Mg3Si2In7 (Cmmm)
functional: ML-r2SCAN
ε″ (interband, 2 eV): 27.2